These calculated values have been blurred a little, so none is exact.

Estimated metastable (2+/3+) CTL above the VBM for a vacancy–H defect pair (Vac_O–H_i) in tetragonal rutile tin(IV) oxide (approximate r²SCAN): about 1.45 eV.
The approximate r²SCAN data give the lowest calculated energy vs. the NN pair (charge +1, separation 4.44 Å) for a Cl–vacancy defect pair (Cl_S–Vac_S) in tungstenite (tungsten(IV) sulfide) (P63/mmc, No. 194) as 0.2 eV.
At the approximate r²SCAN level, the unrelaxed work of separation for a film of crystalline Ni3Ta on a-HfO2 (remark: a learned potential made the glass) is about 3.21 J m-2.
[approximate r²SCAN] The migration energy (E_m) for three-dimensional transport for diffusion of interstitial H in ordered zinc blende SiGe (F-43m, No. 216, singly negative) is about 1.60 eV.
The predicted (2−/0) CTL above the VBM for O on N's site next to P on Si's site in β-Si3N4 (P63/m), using approximate HSE, is 4.2 eV.
The approximate HSE06 + spin-orbit coupling functional places the electron barrier from GaSb into In0.0625Al0.9375As0.0625P0.1875Sb0.75 for GaSb/In0.0625Al0.9375As0.0625P0.1875Sb0.75 on GaSb(001) at about 0.1 eV.
The metastable donor ionization energy (0/+) obtained with approximate HSE for a Nb–Sr defect pair (Nb_Zr–Sr_Zr) in baddeleyite (zirconium oxide) (remark: the host may rearrange around Nb_Zr–Sr_Zr(+1)) is 4.31 eV.
The table lists the approximate r2SCAN (VASP, relaxed) energy change on segregation from the bulk for the indium impurity occupying silicon site 4 in plane 2, surrounded by 4 Si, at an amorphous Mo0.33Si0.67 contact on silicon (sample 2) as -1.2 eV.
The approximate r2SCAN (Ansatz, on VASP's structure, k points: 4) number for the energy change on segregation from the bulk of Al-doped a-Ti0.50(Si,Ge)0.50/Si0.5Ge0.5 contact sample 3 (dopant on Si site 1, plane 3, coordination: 2 Ge + 2 Si) is about -0.63 eV.
When a C–Si defect pair (C_N–Si_B) in c-boron nitride is treated with approximate HSE, the pair binding energy for Fermi energy at the valence band edge (isolated defects minus complex) is about -0.3 eV.
The predicted GB segregation energy E_seg per defect for a Σ13(134) CSL boundary in W with solute H placed interstitially at site no. 2, using approximate r²SCAN, is -0.9 eV.
The short answer is that the approximate HSE06 + spin-orbit coupling electron barrier from Si0.1875Ge0.8125 into Si for the Si0.1875Ge0.8125/Si interface, (001) orientation, at the in-plane lattice constant of Ge is about -0.80 eV.
Checked the approximate r2SCAN+rVV10 unrelaxed work of separation W_sep for the Ti(10-11)/1L-α-In2Se3 (octahedral In down) junction (remark: the sheet didn't stay whole) and got 5.71 J m-2.
When an Al–B defect pair (Al_Si–B_Si) in elemental silicon is treated with approximate r²SCAN, the lowest calculated energy vs. the NN pair (charge -2, separation 3.85 Å) is about 0.1 eV.
If approximate PBE0 is used for a F–vacancy defect pair (F_O–Vac_Zr) in monoclinic zirconium oxide (remark: the host may rearrange around F_O–v_Zr(+1); the host may rearrange around F_O–v_Zr(0); F_O–v_Zr can rearrange into a lower defect), the resulting (0/+) CTL above the VBM is about 1.3 eV.
The pair binding energy for neutral defects (isolated defects minus complex) that approximate HSE assigns to Ca on Hf's site next to interstitial F in monoclinic HfO2 (P21/c) (remark: Ca_Hf–F_i(-1) can rearrange into a lower defect; the host may rearrange around Ca_Hf–F_i(-1); Ca_Hf–F_i can rearrange into a lower defect; the host may rearrange around Ca_Hf(0); the host may rearrange around F_i(0); F_i can rearrange into a lower defect) is about 0.97 eV.
For the segregation energy at the most favorable site of lead in nickel at 900 K, approximate r²SCAN yields -1.49 eV.
The electron barrier from PbI2 into CdI2 obtained with approximate r2SCAN+rVV10 with HSE06 band edges for the CdI2/PbI2 vdW heterojunction is 0.74 eV.
